Estimates for ideal, clean interfaces

surrogate r2SCAN+rVV10 predicts that Fm-3m CaF2(111) on Pnna GeAsSe(001) has a work of separation (WoS) of 0.22 J/m2.

surrogate r2SCAN+rVV10 gives NdAlO3 (10-14) deposited on CaNb2O6 (010) a work of separation (WoS) of 2.04 J/m2.